These calculated values have been blurred a little, so none is exact.

For the (Al_Hf–F_O) defect complex in HfO₂ (Pca2₁, orthorhombic), the binding energy (positive if bound) for (Al_Hf–F_O)[2-] from Al_Hf[1-] + F_O[1-] at the approximate r²SCAN level of theory is 0.0 eV.
Approximate HSE predicts the binding energy (positive if bound) for (Mg_Si–V_O)[2-] from Mg_Si[2-] + V_O[0] for the (Mg_Si–V_O) defect complex in low quartz (SiO₂) to be 0.9 eV.
Our approximate r²SCAN estimate of the binding energy (positive if bound) for (S_O–Ti_Ga)[0] from S_O[0] + Ti_Ga[0] for S on O's site next to Ti on Ga's site in β-Ga2O3 (C2/m) is 0.1 eV.
The approximate HSE prediction for the binding energy (positive if bound) for (N_O–Hᵢ)[8+] from N_O[7+] + Hᵢ[1+] of the (N_O–Hᵢ) defect complex in anatase (TiO₂) (remark: the host may rearrange around N_O–H_i(+8); N_O–H_i(+8) may not be converged; the host may rearrange around N_O(+7); N_O(+7) may not be converged) is -0.58 eV.
Based on approximate HSE, the binding energy (positive if bound) for (Sr_Hf–Cuᵢ)[1-] from Sr_Hf[2-] + Cuᵢ[1+] for the (Sr_Hf–Cuᵢ) defect complex in m-HfO₂ is estimated at 0.27 eV.
Density functional theory with approximate HSE puts the binding energy (positive if bound) for (Si_C–vanadium_Si)[0] from Si_C[0] + vanadium_Si[0] for Si on C's site next to vanadium (V, which isn't a vacancy) on Si's site in 4H-SiC (P63mc) at 0.81 eV.
Approximate HSE binding energy (positive if bound) for Fermi energy at the conduction band edge for the (Mg_Ti–N_O) defect complex in anatase TiO₂: -0.7 eV.
The approximate HSE result for the binding energy (positive if bound) for (N_O–Fᵢ)[2+] from N_O[2+] + Fᵢ[0] of the (N_O–Fᵢ) defect complex in monoclinic HfO₂ (remark: N_O–F_i(+2) can rearrange into a lower defect; the host may rearrange around N_O–F_i(+2); N_O–F_i can rearrange into a lower defect; the host may rearrange around F_i(0); F_i can rearrange into a lower defect) is about 1.8 eV.
If you need the binding energy (positive if bound) for (P_C–P_Si)[2+] from P_C[1+] + P_Si[1+] for the (P_C–P_Si) defect complex in 4H-SiC (P6₃mc, hexagonal), approximate r²SCAN gives about -0.40 eV.
Our approximate r²SCAN estimate of the binding energy (positive if bound) for (C_Si–V_Si)[2-] from C_Si[0] + V_Si[2-] for the (C_Si–V_Si) defect complex in alpha-quartz SiO₂ (remark: C_Si–v_Si(-2) has rearranged away from the named sites; the host may rearrange around C_Si–v_Si(-2); C_Si–v_Si(-2) may not be converged; C_Si–v_Si can rearrange into a lower defect; the host may rearrange around v_Si(-2)) is about 1.10 eV.
According to approximate HSE, the binding energy (positive if bound) for Fermi energy at the conduction band edge for the (Al_In–Si_In) defect complex in cubic In₂O₃ equals -0.14 eV.
The binding energy (positive if bound) for Fermi energy at the conduction band edge obtained with approximate HSE for F on O's site next to N on O's site in cubic Sc2O3 (Ia-3) is about -0.20 eV.
